# Surrogate-model predictions for real and hypothetical materials

ML-r2SCAN+rVV10 gives amorphous Si71Al29 oxynitride with 35% N (remark: a learned potential made the glass) a volumetric mass density of 2.77 g/cm^3.

ML-r2SCAN+rVV10 predicts that amorphous aluminum hafnium oxynitride (Al0.68Hf0.32O1.4N0.173) (remark: a learned potential made the glass) has a volumetric mass density of 5.70 g/cm^3.

ML-r2SCAN+rVV10 gives a-Sn0.47Al0.42Ge0.11O1.79 (remark: a learned potential made the glass) a volumetric mass density of 5.23 g/cm^3.

ML-r2SCAN+rVV10 gives a-Ga0.44Zn0.35Sn0.21O1.43 (remark: a learned potential made the glass) a volumetric mass density of 5.72 g/cm^3.